Calculated results with some random noise added

| Formula | Space group | Case | Theory | Remark | Result |
|---|---|---|---|---|---|
| ferroelectric orthorhombic hafnium oxide | - | W atom occupying a Hf lattice site (WHf) | approximate HSE | some electrons of W_Hf(-4) may be the host's own; some electrons of W_Hf(-6) may be the host's own; W_Hf(-6) may not be converged; the host may rearrange around W_Hf(-6) | (4-/6-) charge transition level above the VBM 5.05 eV |
| 4H-SiC | P63mc | vacancy of C next to a vacancy of C | approximate HSE | - | binding energy of the complex (isolated defects minus complex) for neutral defects 1.6 eV |